AgAlO2 (silver aluminum oxide) (space group I-42d) / ML-DFT-r2SCAN / mean κ_lat at 300 K with no phonon–isotope scattering (r2SCAN phonon BTE) 1.8 W/m-K
CaMgSi (calcium magnesium silicide) (space group F-43m), temperature: 300 / ML-r2SCAN+rVV10 / mean κ_lat at 300 K with no phonon–isotope scattering (r2SCAN phonon BTE) 10 W/m-K
HgCd6Te7 (space group R3), temperature: 300 / ML-DFT-r2SCAN / mean κ_lat at 300 K with no phonon–isotope scattering (r2SCAN phonon BTE) 1.2 W/m-K
Na2V2MoO9 (space group P21), at a temperature of 300 K / ML-DFT-r2SCAN / lattice thermal conductivity without isotope scattering 1.0 W/m-K
C8H14B2F8N2 (space group P21/c), at a temperature of 300 K / ML-r2SCAN+rVV10 / lattice thermal conductivity without isotope scattering 1.2 W/m-K
SiBi9As3Se20 (space group Pna21), at 300 K / ML-DFT-r2SCAN / lattice thermal conductivity without isotope scattering 0.4 W/m-K
SrZnNiF6 (space group P1), at 300 K / ML-r2SCAN+U / lattice thermal conductivity without isotope scattering 2.0 W/m-K
PdHfO3 (space group Pbam), temperature: 300 / ML-DFT-r2SCAN / mean κ_lat at 300 K with no phonon–isotope scattering (r2SCAN phonon BTE) 11 W/m-K